ML-r2SCAN+rVV10 predicts that the N-terminated Ta2N (11−21) (ε-Fe2N type)–Al (111) interface (remark: this method failed a lab check) has a work of separation of 2.20 J/m².
ML-r2SCAN+rVV10 gives the CaF2 (110) (fluorite type)–Au (111) interface (remark: this method failed a lab check) a work of separation of 0.47 J/m².
ML-r2SCAN+rVV10 gives Pt(001) on MoN(10−11) (δ-MoN structure) (remark: this method failed a lab check) a work of separation of 4.01 J/m².
ML-r2SCAN+rVV10 gives Cr(110) on ZrSi(111) (FeB structure) (remark: this method failed a lab check) a work of separation of 3.58 J/m².
ML-r2SCAN+rVV10 gives the MoC (10−10) (tungsten carbide type)–Ta (110) interface (remark: this method failed a lab check) a work of separation of 6.01 J/m².
ML-r2SCAN+rVV10 predicts that K(110) on TiO2(110) (brookite structure) (remark: this method failed a lab check) has a work of separation of 1.18 J/m².
ML-r2SCAN+rVV10 predicts that Cd(0001) on LaInO3(010) (orthorhombic perovskite structure) (remark: this method failed a lab check) has a work of separation of 1.78 J/m².
ML-r2SCAN+rVV10 predicts that the SrO (110) (rock salt type)–Ta (110) interface (remark: this method failed a lab check) has a work of separation of 1.95 J/m².
ML-r2SCAN+rVV10 predicts that the MoO2 (010) (tugarinovite type)–Ce (001) interface (remark: this method failed a lab check) has a work of separation of 3.28 J/m².
ML-r2SCAN+rVV10 predicts that the Si-terminated La2SiO5 (010) (X1 oxyorthosilicate type)–CoAl (110) interface (remark: this method failed a lab check) has a work of separation of 0.97 J/m².
ML-r2SCAN+rVV10 predicts that the BeO (11−20) (wurtzite type)–Ag (111) interface (remark: this method failed a lab check) has a work of separation of 0.51 J/m².
ML-r2SCAN+rVV10 predicts that the ReO3 (110) (rhenium trioxide type)–Ru (0001) interface (remark: this method failed a lab check) has a work of separation of 1.47 J/m².
ML-r2SCAN+rVV10 predicts that the C-terminated WC (0001) (tungsten carbide type)–Sc (0001) interface (remark: this method failed a lab check) has a work of separation of 6.26 J/m².
ML-r2SCAN+rVV10 predicts that the ReO3 (110) (rhenium trioxide type)–Pt3Sn (111) interface (remark: this method failed a lab check) has a work of separation of 0.58 J/m².
ML-r2SCAN+rVV10 predicts that the KBr (001) (rock salt type)–Tl (0001) interface (remark: this method failed a lab check) has a work of separation of 0.26 J/m².
ML-r2SCAN+rVV10 predicts that the HfSiO4 (100) (zircon type)–Be (0001) interface (remark: this method failed a lab check) has a work of separation of 0.77 J/m².
ML-r2SCAN+rVV10 predicts that the SiO2 (110) (rutile structure)–Os (0001) interface (remark: this method failed a lab check) has a work of separation of 1.25 J/m².
ML-r2SCAN+rVV10 gives the Ca-terminated CaSnO3 (010) (orthorhombic perovskite type)–W (110) interface (remark: this method failed a lab check) a work of separation of 1.44 J/m².
ML-r2SCAN+rVV10 gives Tl(0001) on Li2O(110) (antifluorite structure) (remark: this method failed a lab check) a work of separation of 0.55 J/m².
ML-r2SCAN+rVV10 predicts that the MoO2 (−101) (tugarinovite type)–Ni (001) interface (remark: this method failed a lab check) has a work of separation of 2.21 J/m².
ML-r2SCAN+rVV10 predicts that the RuB2 (210) (ruthenium diboride type)–CuZn (110) interface (remark: this method failed a lab check) has a work of separation of 2.90 J/m².
ML-r2SCAN+rVV10 gives the Sr-terminated SrHfO3 (010) (orthorhombic perovskite type)–Pb (001) interface (remark: this method failed a lab check) a work of separation of 0.49 J/m².
ML-r2SCAN+rVV10 gives Zn(0001) on TaC(110) (rock salt structure) (remark: this method failed a lab check) a work of separation of 2.78 J/m².
ML-r2SCAN+rVV10 gives the B-terminated ScB2 (11−21) (aluminium diboride type)–Ga (010) interface (remark: this method failed a lab check) a work of separation of 2.56 J/m².
ML-r2SCAN+rVV10 predicts that the Mo-terminated Mo3Si (110) (A15 type)–Cu (001) interface (remark: this method failed a lab check) has a work of separation of 3.82 J/m².
ML-r2SCAN+rVV10 gives Bi(0001) on NaF(110) (rock salt structure) (remark: this method failed a lab check) a work of separation of 0.24 J/m².
ML-r2SCAN+rVV10 gives the LaInO3 (100) (orthorhombic perovskite type)–Li (110) interface (remark: this method failed a lab check) a work of separation of 2.10 J/m².
ML-r2SCAN+rVV10 predicts that the Ta-terminated Ta2B (001) (CuAl2 type)–Ni (111) interface (remark: this method failed a lab check) has a work of separation of 5.38 J/m².
ML-r2SCAN+rVV10 gives Pb(001) on KTaO3(110) (cubic perovskite structure) (remark: this method failed a lab check) a work of separation of 0.37 J/m².
ML-r2SCAN+rVV10 predicts that the Si-terminated CoSi (111) (FeSi type)–Pd (001) interface (remark: this method failed a lab check) has a work of separation of 4.02 J/m².
ML-r2SCAN+rVV10 gives the Y2Si2O7 (110) (thortveitite type)–Cr (110) interface (remark: this method failed a lab check) a work of separation of 1.44 J/m².
ML-r2SCAN+rVV10 predicts that the MoN (10−11) (δ-MoN type)–AgMg (110) interface (remark: this method failed a lab check) has a work of separation of 2.29 J/m².